Machine-learning estimates, not calculations

cubic PdGa(100) grown on cubic Li(100); ML-estimated r²SCAN+rVV10; interface separation energy 2.06 J m-2
W5Si3-structured W5Si3(101) covered by Nb(110); ML-estimated r²SCAN+rVV10 (remark: this method has passed no lab check, and failed one on pairs that react); work of interfacial separation per unit area 4.44 J m-2
calcite-structured MgCO3(10−14) covered by Pd(111); ML-estimated r²SCAN+rVV10 (remark: this method failed a lab check: a work of adhesion's change between two substrates); work of interfacial separation per unit area 0.66 J m-2
hexagonal TiSe(10-10) grown on TaN(10-11) (P-62m); ML-estimated r²SCAN+rVV10; interface separation energy 1.86 J m-2